{"compound": "(11-22)-oriented LaGa2 surface", "space_group": "P6/mmm", "method": "ML-r2SCAN meta-GGA", "surface energy [J/m2]": 1.12}
{"compound": "(105)-oriented Ta3Cr4 surface", "space_group": "I4/mmm", "method": "ML-r2SCAN meta-GGA", "surface energy [J/m2]": 2.92}